Approximate values from a learned model for real and hypothetical materials.

Q: What does ML-r²SCAN+rVV10 give for In2CsO3F in Fd-3m, No. 227?
A: The estimated smallest same-k valence-to-conduction gap with SOC is 2.5 eV.

Task: estimate the ML-r2SCAN meta-GGA result for PtAgBO4 in Imma, No. 74.
Answer: estimated smallest same-k valence-to-conduction gap with SOC 1.3 eV